Crystal & Symmetry & Case & Functional & CBM depth below vacuum [eV] \\
\hline
MoMgBa$_{2}$O$_{6}$ & R3m & (11-20) facet, from the bulk band edges & ML-DFT (r2SCAN) & 3.51 \\
BaCo$_{2}$As$_{2}$O$_{8}$ & R-3 & (01-15) facet, from the bulk band edges & ML-r2SCAN+U & 3.79 \\
PON$_{9}$ & P2$_{1}$/c & (11-1) facet, from the bulk band edges & ML-hybrid DFT (HSE06) & 2.90 \\
KSbO$_{3}$ & P-1 & (010) facet, from the bulk band edges & ML-DFT (r2SCAN) & 1.65 \\
UAgTlS$_{3}$ & R-3m & (01-15) facet, from the bulk band edges & ML-DFT (r2SCAN) & 4.27 \\
In$_{2}$YO$_{4}$Br & P4/mmm & (102) facet, from the bulk band edges & ML-hybrid DFT (HSE06) & 3.94 \\
CdBa$_{2}$F$_{6}$ & Cmce & (110) facet, from the bulk band edges & ML-DFT (r2SCAN) & 1.52 \\
Np$_{3}$In$_{2}$F$_{9}$ & C2/m & (001) facet, from the bulk band edges & ML-DFT (r2SCAN) & 2.56 \\
GeOHF & P2$_{1}$/c & (11-1) facet, from the bulk band edges & ML-hybrid DFT (HSE06) & 1.78 \\
VCa$_{2}$BiO$_{6}$ & Cmcm & (221) facet, from the bulk band edges & ML-hybrid DFT (HSE06) & 2.06 \\
spinel Sc$_{2}$CdSe$_{4}$ & - & (111) facet, from the bulk band edges & ML-r2SCAN+rVV10 & 4.10 \\
Au$_{3}$RuHg$_{2}$Na$_{3}$OF$_{12}$ & P-1 & (011) facet, from the bulk band edges & ML-DFT (r2SCAN) & 5.37 \\